However they are worded, all statements below give machine-learned estimates of the named method's results, not calculations or measurements. Some random noise has been added.

ML-predicted HSE06 puts the neutral binding energy (referenced to the two isolated neutral defects, positive if pairing is favoured) for a pair of adjacent defects in zinc-blende ZnS comprising the Ru interstitial and an extra Fe atom between lattice sites at 1.3 eV.
Within ML-predicted HSE06, the pair binding energy (neutral charge states, negative if unbound) for H occupying one As site and a single Co atom replacing B side by side in zinc-blende BAs comes to 2.3 eV.
For the binding energy (drop in energy from two distant neutral defects to one neutral pair) of the Cr interstitial adjacent to Au occupying one Ge site in germanium, ML-predicted HSE06 yields 1.2 eV.
Our ML-predicted HSE06 estimate of the overall binding energy for a vacancy with one B and one Be on neighbouring lattice sites in Ge (Fd-3m) (remark: all defects neutral) is 0.9 eV.
Method: ML-predicted r2SCAN; property: segregation energy per atom (most stable interface position minus a position inside the semiconductor); structure: Pd at an interstitial site placed at the Pd2Si-on-Ge(111) interface (remark: an idealized interface); value: -2.3 eV.
Modelling the N interstitial at the SiGe(110) face beneath a layer of Sc (hcp) (remark: an idealized interface) with ML-predicted r2SCAN, one finds that the segregation energy per atom (most stable interface position minus a position inside the semiconductor) is -2.29 eV.
Next is an extra B atom between lattice sites bound to the Al2V cluster in silicon, where ML-predicted HSE06 puts the capture energy (drop in energy on adding one neutral interstitial to the neutral cluster) at about 5.5 eV.
Turning to one Na atom in an interstitial position trapped by the dopant-decorated vacancy GaV in germanium, the ML-predicted HSE06 trapping energy (energy released when the neutral cluster binds one more neutral interstitial) amounts to 1.5 eV.
For the relaxed film-substrate work of separation for Au(111) bonded to rock salt-type NbC(110) with Cl at a coverage of 0.92 ML in between (remark: not checked against measurements), the ML-predicted r2SCAN value is 1.0 J/m2.
The ML-predicted r2SCAN+rVV10 data give the work of adhesion (energy per area to part the interface into relaxed surfaces, leaving the impurity where the energy is lower) for the Au(001)-on-NaCl(110) (rock salt structure) interface carrying H at 9.1 atoms per nm² (remark: this method failed a lab check: a work of adhesion's change between two substrates) as about 0.4 J/m2.
Modelling the interface between Mo(110) and pseudobrookite-type Ta3N5(110) containing S at a dose of 1.1e15 cm^-2 (remark: not checked against measurements) with ML-predicted r2SCAN, one finds that the film-substrate work of separation (including relaxation, with the impurity remaining on the surface where it is more stable) is 0.4 J/m².
The predicted interfacial work of separation (both surfaces relaxed, impurity retained by the one that binds it more strongly) for the CuAu(101)/Si-ended X1 oxyorthosilicate-type La2SiO5(010) boundary decorated with 12.9 Cl atoms per square nanometre (remark: not checked against measurements), using ML-predicted r2SCAN, is 0.04 J/m².
Question: For the In(101)-on-tetragonal zirconia-type ZrO2(001) interface carrying 6.8 Ti atoms per square nanometre (remark: this method failed a lab check: a work of adhesion's change between two substrates), what is the work of separation after relaxation in ML-predicted r2SCAN+rVV10? Answer: about 1.6 J/m2.
Turning to the C_Si substitutional defect at the interface of Er on SiGe(001) (remark: an idealized interface), the ML-predicted r2SCAN interfacial segregation energy (energy at the preferred interface site, taking the semiconductor interior as zero) amounts to -1.8 eV.
Modelling the Cr(110)/KCl(110) (rock salt structure) stack with 1.0e15 C atoms per square centimetre between the layers (remark: not checked against measurements) with ML-predicted r2SCAN, one finds that the relaxed film-substrate work of separation is 0.2 J/m2.
For the interfacial work of separation (both surfaces relaxed, impurity retained by the one that binds it more strongly) of the interface between Mo(110) and NbB(010) (CrB structure) containing C at a coverage of 2/3 ML (remark: not checked against measurements), ML-predicted r2SCAN yields about 4.7 J/m2.
The short answer is that the ML-predicted r2SCAN relaxed work of adhesion for a layer of Pb(111) on a substrate of Ti-ended Mn5Si3-type Ti5Si3(10-11) with 10.7 atoms of N per square nanometre sandwiched between them (remark: not checked against measurements) is about 0.5 J/m2.
